Mo (Im3̄m), Ba at infinite dilution; ML-r2SCAN; solution enthalpy referenced to the pure solute element 6.23 eV
SrP2F12 (C2221), (150) surface, from the bulk band edges; ML-HSE06; VBM depth below vacuum 11.33 eV
C₈H₄Cd₄Sn (C2); ML-r2SCAN and r2SCAN+rVV10; static relative permittivity 10.1
K2Ga4O7 (P-1); ML-r2SCAN; shear modulus 39.4 GPa
film of orthorhombic ZrGe₂ (010) on cubic MgO (100), fit 2; ML-r2SCAN+rVV10 with HSE06 band edges (remark: this method failed a lab check); n-SBH 2.44 eV
non-crystalline Si₀.₃₂N₀.₄₆H₀.₂₂ (ρ = 2.855 g/cm³); ML-r2SCAN (remark: a learned potential made the glass); low-frequency dielectric constant 7.7
Hf₃AsN₃ (P1̄); ML-HSE06 with spin-orbit coupling where it matters, averaged at 300 K, over all directions; avg. m_h* at the HSE06 level 0.42 m_e
KMg₄As₃P₃O₄ (I4/mcm); ML-r2SCAN+rVV10 (remark: without LO-TO splitting); ω_max(Γ) 735 cm⁻¹
NaCuIn₂S₄ (C2); ML-r2SCAN+rVV10; estimated electronic band gap 0.91 eV
KTh₂V₃O₁₂ (C2/m); ML-r2SCAN; bulk modulus B_0 71 GPa
Zr₄Sc₄Ti₁₇Mn₅₁ (P2/m); ML-r2SCAN; plasma energy 1.41 eV
Sr₀.₅Pb₀.₅Ti₀.₂₅Ge₀.₇₅O₃–La₀.₅Y₀.₅ScO₃ heterointerface (substrate: LSAT(001)); an ML model of a dielectric-dependent hybrid+SOC (remark: this method failed a lab check); valence band discontinuity ΔE_v (positive if higher in Sr₀.₅Pb₀.₅Ti₀.₂₅Ge₀.₇₅O₃) 0.69 eV
YMnCrO₅ (P2₁/c); ML-r2SCAN+U and HSE06; static relative permittivity 16.3
GaClF2 (C2/m); ML-HSE06+D3; enthalpy of formation -2.24 eV per atom
In₀.₂₅Ga₀.₇₅As₀.₆₈₇₅Sb₀.₃₁₂₅–InAlAs (In fraction 0.375) heterointerface (substrate: InAs(001)); ML-HSE06+SOC (remark: this method failed a lab check); valence band discontinuity ΔE_v (positive if higher in In₀.₂₅Ga₀.₇₅As₀.₆₈₇₅Sb₀.₃₁₂₅) 0.51 eV
Co₄P₉ (R3̄m); ML-r2SCAN; shear modulus 125 GPa
Ca2ZrO4 (Cmce); ML-r2SCAN; effective mass (holes) 2.26 m_e
CsClO₄ (P4/ncc), Ag at the O position; ML-HSE06 (remark: further charges may be stable); charge-state transition level (+1/0) referenced to the VBM 3.19 eV
Sc3Ag4BS8 (Aea2), Ag vacancy, in the growth that favours it most; ML-r2SCAN with HSE06 band edges (remark: further charges may be stable); formation energy ΔE_f with the Fermi level at the center of the bandgap -0.27 eV
LaLuO₃–NaSbO₃ heterointerface (substrate: SrGeO₃(001)); an ML model of a dielectric-dependent hybrid+SOC (remark: this method failed a lab check); valence band discontinuity ΔE_v (positive if higher in LaLuO₃) 1.54 eV
Cs₂Pt₃Se₄ (Fmmm); ML-r2SCAN; effective mass (holes) 1.24 m_e
RbYTe₂ (R3̄m), Fe at the Y position; ML-r2SCAN+rVV10 with HSE06 band edges (remark: further charges may be stable); charge-state transition level (0/-1) referenced to the VBM 0.87 eV
MgTaAl₂InWN₆ (Pbcm); ML-r2SCAN; bulk modulus B_0 241 GPa
F-43m CdS(100) on P21/c La2SiO5(100); ML-r2SCAN+rVV10 with HSE06 band edges; valence band discontinuity ΔE_v (positive if higher in CdS) 1.47 eV
K₃SmV₂S₈ (102̄) (P2₁/m), from the bulk band edges; ML-r2SCAN (remark: 4f levels left out); VBM depth below vacuum 5.31 eV
SbO2 (F-43m); ML-HSE06; estimated electronic band gap 3.07 eV
single-layer α-In₂Se₃ (tetrahedral In down) contacted by Ir (100); ML-r2SCAN+rVV10; unrelaxed work of adhesion 2.89 J/m^2
La₃Ho₄Zn₃Ga₁₂Pd₁₀ (P31m); ML-r2SCAN; enthalpy of formation -0.79 eV per atom
KNa₂Ti₁₀Fe₂Se₂₁ (Pm); ML-r2SCAN; enthalpy of formation -1.26 eV per atom
orthorhombic Ge₂ON₂ (110) deposited on tetragonal ZrO₂ (001); ML-r2SCAN+rVV10 (remark: this method failed a lab check); work of separation 2.06 J/m^2
YMg₆V₉Ni₅Au₃ (0001) (P6₃/mmc); ML-r2SCAN; surface energy per unit area 1.36 J/m^2
SiGe (Ge fraction 0.21875)–Zn₀.₈₁₂₅Cd₀.₁₈₇₅Se₀.₅₆₂₅Te₀.₄₃₇₅ heterointerface (substrate: GaAs(110)); ML-HSE06+SOC (remark: this method failed a lab check); valence band discontinuity ΔE_v (positive if higher in Si₀.₇₈₁₂₅Ge₀.₂₁₈₇₅) 0.28 eV